Task: estimate the ML-r2SCAN meta-GGA result for the (10$\bar{1}$) surface of Pt$_2$SrBaF$_{12}$ (P$\bar{1}$, #2) (from the bulk band edges).
Answer: VBM depth below vacuum 8.12 eV

Q: What does ML-r2SCAN meta-GGA give for Ti3Ge (I4/mmm)?
A: The plasma frequency ω$_p$ is 3.13 eV.

Task: estimate the ML-r2SCAN meta-GGA result for gadolinium fluoride sulfate (Gd(SO$_4$)F) (P2$_1$/c, #14) (remark: without LO-TO splitting).
Answer: maximum zone-center phonon frequency (no LO-TO splitting) 1244 cm^-1

Task: estimate the ML-r²SCAN+rVV10 with HSE06 band edges result for a F$_{Te}$ center in tellurium (Te) (P3$_1$21, #152) (remark: further charges may be stable).
Answer: (0/−) thermodynamic transition level above the valence band edge 0.21 eV